Surrogate-model predictions

| formula | method | remark | W_sep [J/m^2] |
|---|---|---|---|
| I-42m Cu2CdSiTe4 (001) deposited on R-3m KLaO2 (0001) | surrogate r²SCAN+rVV10 | - | 0.27 |
| P21/c Pt5Se4 (001) deposited on Fm-3m Rh (100) | surrogate r²SCAN+rVV10 | - | 2.67 |
| Pnma SrH2(100) on Fm-3m KBr(100) | surrogate r²SCAN+rVV10 | - | 0.25 |
| MoN-terminated MoN (11−20) covered by Ce (001) | surrogate r²SCAN+rVV10 | this method has passed no lab check, and failed one on pairs that react | 3.59 |
| Cmmm BiTi8O7 (010) deposited on Pm-3m YB6 (110) | surrogate r²SCAN+rVV10 | - | 2.47 |
| Fm-3m Ag (111) deposited on Fm-3m YPo (100) | surrogate r²SCAN+rVV10 | - | 1.19 |
| Pm-3m HfIr3(100) on C2/m Al2O3(100) | surrogate r²SCAN+rVV10 | this method failed a lab check: work of separation | 1.76 |
| Pm-3m TmIn3 (111) deposited on Fd-3m PrPt2 (111) | surrogate r²SCAN+rVV10 | - | 2.59 |
| Fd-3m PrMg2 (111) deposited on R-3m B6P (0001) | surrogate r²SCAN+rVV10 | this method failed a lab check: work of separation | 3.27 |
| Pm-3m HoTl (111) deposited on Fd-3m LaRu2 (111) | surrogate r²SCAN+rVV10 | - | 2.84 |
| Pnma BeAl2O4(100) on Pnma MgB4(001) | surrogate r²SCAN+rVV10 | - | 2.77 |
| Cmcm YGe3 (010) deposited on P63mc ZnS (10-10) | surrogate r²SCAN+rVV10 | this method failed a lab check: work of separation | 1.58 |
| P63/mmc C (0001) deposited on I4/mmm La2BiO2 (101) | surrogate r²SCAN+rVV10 | - | 0.44 |
| P4/mmm Sr2Nb5O9 (001) deposited on R-3m Cs2O (10-14) | surrogate r²SCAN+rVV10 | this method failed a lab check: work of separation | 1.83 |
| Ama2 Sr2SnS4 (100) deposited on Cmcm NaAlF4 (010) | surrogate r²SCAN+rVV10 | - | 0.44 |
| P63/mmc NbSe2(0001) on P-31c Ti3O(0001) | surrogate r²SCAN+rVV10 | - | 3.11 |
| Cmcm ScGe2 (010) deposited on P-3m1 Ni2In3 (10-10) | surrogate r²SCAN+rVV10 | - | 2.38 |
| Im-3m Na(100) on Fd-3m Pd13Te3(100) | surrogate r²SCAN+rVV10 | - | 1.73 |
| I4/mcm Zr2Si(101) on P-3m1 ZrSe2(0001) | surrogate r²SCAN+rVV10 | this method failed a lab check: work of separation | 1.49 |
| Pmc21 ScAlN2 (010) [wurtzite (10-10)] deposited on P-3m1 SrZn2P2 (0001) | surrogate r²SCAN+rVV10 | - | 1.67 |
| Fm-3m ZrO2 (111) deposited on R-3m KLaTe2 (0001) | surrogate r²SCAN+rVV10 | - | 0.24 |
| Pm-3m Ti3AlC(100) on P63/mmc Ti2AlC(0001) | surrogate r²SCAN+rVV10 | - | 3.99 |
| P63/mmc Mg (0001) deposited on P-6m2 LiPd (10-10) | surrogate r²SCAN+rVV10 | - | 2.83 |
| Pa-3 SrN2O6(100) on I4/mmm Ba4Sb2O(001) | surrogate r²SCAN+rVV10 | - | 0.44 |
| Pm-3m YPt3 (100) deposited on Pm-3m HfIr3 (100) | surrogate r²SCAN+rVV10 | - | 6.47 |
| P63/mmc Be (0001) deposited on Pnma ThSe2 (101) | surrogate r²SCAN+rVV10 | this method failed a lab check: work of separation | 0.67 |
| Im-3m V(100) on Pm-3m YbHg(110) | surrogate r²SCAN+rVV10 | - | 2.48 |
| Fm-3m TiN (100) deposited on P-3m1 Sc2C (10-10) | surrogate r²SCAN+rVV10 | - | 1.58 |
| Fm-3m TiN (100) deposited on I4/m Ti4O5 (100) | surrogate r²SCAN+rVV10 | - | 2.28 |
| P63/mmc PdTe(10-10) on Pa-3 RuS2(100) | surrogate r²SCAN+rVV10 | this method failed a lab check: work of separation | 1.04 |
| Pm-3m ZrRh3 (100) deposited on P42/n Zr3Ge (100) | surrogate r²SCAN+rVV10 | - | 4.86 |
| Fm-3m CeO2(111) on I4/mmm CaO2(001) | surrogate r²SCAN+rVV10 | - | 0.75 |